ML estimates for known or invented materials (not simulated directly)

Cs₂LiScAs₂ (space group No. 115) by ML-r2SCAN+rVV10 shifted to the HSE06 gap => long-wavelength refractive index 2.54
C₆H₈ClNO (space group No. 14) by ML-r2SCAN shifted to the HSE06 gap with spin–orbit coupling => long-wavelength refractive index 1.73
Ca₃NiAl₄O₁₀ (space group No. 29) by ML-r2SCAN+U shifted to the HSE06 gap => long-wavelength refractive index 1.69
KFe₂Cl₆ (space group No. 2) by ML-r2SCAN+U+rVV10 shifted to the HSE06 gap => long-wavelength refractive index 1.81
Cu2CdSiS4 (space group I-42m) by ML-r2SCAN+rVV10 shifted to the HSE06 gap => long-wavelength refractive index 2.50
Sm₄InSbS₉ (space group No. 41) by ML-r2SCAN shifted to the HSE06 gap => long-wavelength refractive index 2.66
Cu₃Br₄Cl₂ (space group No. 5) by ML-r2SCAN shifted to the HSE06 gap => long-wavelength refractive index 2.20
C6H16Br6N4O4Tc (space group P1) by ML-r2SCAN+rVV10 shifted to the HSE06 gap => long-wavelength refractive index 1.83
Rb₁₁Pu₂NbF₂₇ (space group No. 187) by ML-r2SCAN+U shifted to the HSE06 gap => long-wavelength refractive index 1.515
Rb₄Ag₂SbAs (space group No. 38) by ML-r2SCAN+rVV10 shifted to the HSE06 gap => long-wavelength refractive index 2.56
CoCr2SeO3 (space group Imm2) by ML-r2SCAN shifted to the HSE06 gap => long-wavelength refractive index 2.54
ScPaSe₄ (space group No. 12) by ML-r2SCAN+rVV10 shifted to the HSE06 gap => long-wavelength refractive index 2.74
AsO₄ (space group No. 9) by ML-r2SCAN+rVV10 shifted to the HSE06 gap => long-wavelength refractive index 1.67
Sc(NO₃)₃ (space group No. 14) by ML-r2SCAN+rVV10 shifted to the HSE06 gap => long-wavelength refractive index 1.69
RbTl(BH₄)₂ (space group No. 166) by ML-r2SCAN shifted to the HSE06 gap => long-wavelength refractive index 1.70
Ce₃Tl₂RuSe₃Cl₉ (space group No. 14) by ML-r2SCAN+rVV10 shifted to the HSE06 gap => long-wavelength refractive index 2.17
RbLiPdCl₄ (space group No. 47) by ML-r2SCAN+rVV10 shifted to the HSE06 gap => long-wavelength refractive index 1.73
Sr3Si2O10 (space group C2/m) by ML-r2SCAN shifted to the HSE06 gap => long-wavelength refractive index 1.65
Ca2GeRh2Si3O12(OH) (space group P21/m) by ML-r2SCAN+U shifted to the HSE06 gap => long-wavelength refractive index 1.96
Na9V9In6Sn2O40 (space group Imm2) by ML-r2SCAN shifted to the HSE06 gap => long-wavelength refractive index 1.87
C₂H₁₈N₈O₈Ti₂ (space group No. 2) by ML-r2SCAN+rVV10 shifted to the HSE06 gap => long-wavelength refractive index 1.70
CaAl₂Ge₂O₈ (space group No. 15) by ML-r2SCAN shifted to the HSE06 gap => long-wavelength refractive index 1.63
C₁₇H₁₉NO₂ (space group No. 185) by ML-r2SCAN+rVV10 shifted to the HSE06 gap => long-wavelength refractive index 1.74
C₇H₆ClNO (space group No. 14) by ML-r2SCAN shifted to the HSE06 gap => long-wavelength refractive index 1.79